Estimates, from a fitted model

For each compound: ML-estimated lattice constant a [Å]; ML-estimated shear modulus [GPa]; ML-estimated highest optical mode frequency [cm⁻¹]; ML-estimated Debye temperature Θ_D [K]; ML-estimated bulk modulus B [gigapascals]
hexagonal AgLaEr (P-62m, hexagonal) 8.0, 16.4, 128, 158, 48.9
La2Sn2S7 (Fd-3m) 11.5, 33.3, 349, 296, 72
trigonal CuZnSmP2 (P-3m1, trigonal) 4.03, 51, 315, 350, 83
tetragonal FeGa1.68Al1.32 (P42/mnm, tetragonal) 6.14, 72, 402, 459, 102
hexagonal Fe2AsTe2 (P63/mmc, hexagonal) 4.44, 27.1, 298, 225, 43.3
Mg0.8Pb0.2Fe (Fd-3m) 8.4, 39.1, 335, 316, 77
cubic Pd16Nb6Si7 (Fm-3m, cubic) 9.7, 65, 381, 276, 192
cubic Ti2Sm2S7 (Fd-3m, cubic) 10.3, 40.2, 384, 331, 86
tetragonal EuKSH2O2 (I4/mmm, tetragonal) 5.26, 18.7, 1791, 276, 39.0
cubic erbium hafnate (Fm-3m, cubic) 9.3, 98, 795, 456, 175
tetragonal MnEu (I41/amd, tetragonal) 4.74, 18.7, 161, 189, 28.2
hexagonal Bi2CuIn6 (P-62m, hexagonal) 7.1, 14.0, 138, 134, 45.8
tetragonal BaFe2As0.4P1.6 (I4/mmm, tetragonal) 3.90, 53, 380, 376, 79
SrSn2Ge4Ir4 (I-42m) 7.6, 64, 292, 277, 140
tetragonal Mn2Ba3B2As3 (I4/mmm, tetragonal) 4.81, 30.5, 705, 242, 50
trigonal Nb2Sr5P2O15 (P-3m1, trigonal) 6.8, 48.4, 1094, 407, 83
cubic WPtBa2O6 (Fm-3m, cubic) 7.6, 49.6, 834, 301, 143
rhombohedral In7S10 (R32, rhombohedral) 9.4, 19.3, 357, 233, 48.0
trigonal PrNa3As2 (P-3m1, trigonal) 4.84, 26.8, 217, 288, 39.0
IGeS (P213) 7.9, 8.4, 410, 148, 13.7
tetragonal CePt3B0.31Si0.69 (P4mm, tetragonal) 4.27, 61, 455, 230, 145
tetragonal CeMoH3CO7 (P43, tetragonal) 7.7, 28.3, 2735, 379, 62
rhombohedral Y2Al6Si4Au (R-3m, rhombohedral) 4.12, 43.6, 405, 394, 91
cubic Cd7Ag2Sb4Br6 (Pa-3, cubic) 10.4, 11.0, 188, 145, 31.6